Compound; Symmetry; Theory; αV/3 at room temperature (r2SCAN) [ppm/K]
LaRhGeSi; P21/m; ML-r2SCAN, quasi-harmonic to first order; 9.7